Machine-learning estimates, not calculations

Within ML-predicted r2SCAN+rVV10, Pnnm CaCl2(010) on C2/m MnPS3(001) is found to have a work of separation W_sep of 0.19 J/m2. KBr (110) [Fm3̄m] grown on AgCd₂GaS₄ (100) [Pmn2₁] was studied in ML-predicted r2SCAN+rVV10, where its work of separation W_sep equals 0.37 J/m2. HoMg (100) [Pm3̄m] grown on SrTiO₃ (100) [Pm3̄m] was studied in ML-predicted r2SCAN+rVV10 (remark: this method failed a lab check: work of separation), where its work of separation W_sep equals 3.62 J/m2. Within ML-predicted r2SCAN+rVV10, SrTl (110) [Pm3̄m] grown on Cr₂AlC (101̄0) [P6₃/mmc] is found to have a work of separation W_sep of 1.48 J/m2. Within ML-predicted r2SCAN+rVV10, SrSn (010) [Cmcm] grown on Mo (111) [Im3̄m] is found to have a work of separation W_sep of 1.75 J/m2. Within ML-predicted r2SCAN+rVV10, Imm2 Cu2GeTe3(010) on P63/mmc InGaO3(0001) (remark: this method failed a lab check: work of separation) is found to have a work of separation W_sep of 0.75 J/m2. TaS₂ (0001) [P6₃/mmc] grown on Cu₂ZnGeTe₄ (001) [I4̄] was studied in ML-predicted r2SCAN+rVV10 (remark: this method failed a lab check: work of separation), where its work of separation W_sep equals 0.42 J/m2. PtAl (111) [P2₁3] grown on MgAl₂C₂ (0001) [P3̄m1] was studied in ML-predicted r2SCAN+rVV10 (remark: this method failed a lab check: work of separation), where its work of separation W_sep equals 2.44 J/m2.